Surrogate-model predictions

A nearest-neighbor pair of a Na_i interstitial and a Cl interstitial in Si-I was studied in surrogate HSE06, where its binding energy (positive if they attract) (between neutral defects) equals 0.6 eV. La on Hf's site next to interstitial K in monoclinic HfO2 (P21/c) was studied in estimated HSE06, where its binding energy (positive if they attract) (La_Hf(0) + K_i(+1) → La_Hf–K_i(+1)) equals 0.24 eV. Within surrogate HSE06, the Ag_Hf-Ti_Hf complex in HfZrO4 (Pc) (an ordered alloy) is found to have a E_B (neutral) of 0.37 eV. Within estimated HSE06, an empty C lattice site and As substituting for Si on neighbouring sites in 3C-SiC is found to have an energy lowering upon pairing, As_Si(+1) + v_C(+2) → As_Si–v_C(+3) of -0.4 eV. Within ML-predicted HSE06, an interstitial Co atom as a nearest neighbour of the O_i defect in α-Al2O3 (R-3c) is found to have a binding energy (Fermi level at the valence band's top) of -0.91 eV. Within surrogate DFT-HSE06, a pair made of a vanadium interstitial and an O self-interstitial in hexagonal La2O3 (No. 164) is found to have a binding energy (positive if they attract) (O_i(0) + vanadium_i(+3) → O_i–vanadium_i(+3)) of 0.38 eV. Lu on In's site next to interstitial vanadium (V, which isn't a vacancy) in bixbyite In2O3 (Ia-3) was studied in ML-predicted HSE06 hybrid DFT, where its binding energy (positive if they attract) (Lu_In(0) + vanadium_i(+3) → Lu_In–vanadium_i(+3)) equals 0.12 eV. Within ML-HSE06, the 1NN complex of the Sr-on-Ga substitution with the Fe-on-Ga substitution in wurtzite GaN is found to have a neutral complex dissociation energy of 0.41 eV. The Ga_Al-Li_La pair in rhombohedral LaAlO3 was studied in ML-predicted HSE06, where its neutral-state association energy equals 0.27 eV. Within surrogate HSE06, a nearest-neighbor pair of Zr in place of one Al atom and Zn substituting for Al in 2H-AlN is found to have an energy lowering upon pairing, Zn_Al(-1) + Zr_Al(+1) → Zn_Al–Zr_Al(0) of 0.67 eV. Li on Si's site next to interstitial Li in α-quartz SiO2 was studied in ML-estimated HSE06, where its fixed-charge binding energy (q = -2) equals 3.65 eV.